# Surrogate-model predictions for possibly hypothetical materials

- orthorhombic CuAlON in Pca2₁: ML-DFT-r2SCAN zero-point energy 78 meV/atom
- rhombohedral BiPrSe₃ in R3m: ML-r2SCAN+rVV10 zero-point energy 21 meV/atom
- monoclinic Co₃O₂F₄ in P2₁/c: ML-r2SCAN+U zero-point energy 59 meV/atom
- rhombohedral CsTbTe₂ in R3̄m: ML-r2SCAN+rVV10 zero-point energy 16 meV/atom
- monoclinic TlV₅Se₈ in Cm: ML-DFT-r2SCAN zero-point energy 29 meV/atom
- Cs2RbLuH6 in I4/m: ML-DFT-r2SCAN zero-point energy 93 meV/atom
- rhombohedral tantalum diantimonide (TaSb₂) in R3m: ML-r2SCAN+rVV10 zero-point energy 26 meV/atom
- rhombohedral Zn₃Fe₆Te₄S₈ in R3̄: ML-r2SCAN+rVV10 zero-point energy 35 meV/atom
- cubic ordered ZnSe₀.₈₇₅Te₀.₁₂₅ in F4̄3m: ML-DFT-r2SCAN zero-point energy 28 meV/atom
- TmNb in Pnma: ML-DFT-r2SCAN zero-point energy 22 meV/atom
- tetragonal Li₂BaGeS₄ in I4̄2m: ML-DFT-r2SCAN zero-point energy 42 meV/atom
- orthorhombic Be₃SbN in Pnma: ML-DFT-r2SCAN zero-point energy 81 meV/atom
- rhombohedral BaNi₃Sb₂O₈(OH)₂ in R3̄m: ML-r2SCAN+U zero-point energy 96 meV/atom
- MgSb2Te4 in C2/m: ML-r2SCAN+rVV10 zero-point energy 20 meV/atom
- monoclinic MgSc₂I₈ in C2/m: ML-r2SCAN+rVV10 zero-point energy 20 meV/atom
- hexagonal TmHS in P6̄m2: ML-r2SCAN+rVV10 zero-point energy 91 meV/atom
- tetragonal La₂MnNiAs₂O₂ in P4̄m2: ML-DFT-r2SCAN zero-point energy 37 meV/atom
- orthorhombic BeHfN₂ in Pnma: ML-DFT-r2SCAN zero-point energy 87 meV/atom
- orthorhombic LuBiCl₆ in Amm2: ML-DFT-r2SCAN zero-point energy 27 meV/atom
- Ra8HfZr7O24 in I4/mmm: ML-DFT-r2SCAN zero-point energy 51 meV/atom
- trigonal LiZnCrF₆ in P3̄1c: ML-r2SCAN+U zero-point energy 58 meV/atom
- Mg6Cu16Si7-type Hf₆Ni₁₆Ge₇: ML-DFT-r2SCAN zero-point energy 34 meV/atom
- monoclinic Ba₂LaCrO₆ in C2/m: ML-r2SCAN+U zero-point energy 50 meV/atom
- monoclinic K₆Si₂O₇ in P2₁/c: ML-DFT-r2SCAN zero-point energy 61 meV/atom
- cubic ordered InAs₀.₈₇₅Sb₀.₁₂₅ in F4̄3m: ML-r2SCAN+rVV10 zero-point energy 26 meV/atom
- triclinic Li₂NiTi₄O₄(PO₄)₄ in P1̄: ML-r2SCAN+rVV10 zero-point energy 88 meV/atom
- tetragonal SrAl₂Te₄ in I4̄2m: ML-r2SCAN+rVV10 zero-point energy 27 meV/atom
- trigonal ordered Mg₀.₈Cd₀.₂S in P3m1: ML-DFT-r2SCAN zero-point energy 43 meV/atom
- KLi2AsS4 in I-42m: ML-DFT-r2SCAN zero-point energy 42 meV/atom
- monoclinic AgBaGaO₃ in Cm: ML-r2SCAN+rVV10 zero-point energy 50 meV/atom
- tetragonal ZrTiCu in I4mm: ML-DFT-r2SCAN zero-point energy 30 meV/atom
- triclinic BiLu₄O₆(OH)₃ in P1̄: ML-r2SCAN+rVV10 zero-point energy 100 meV/atom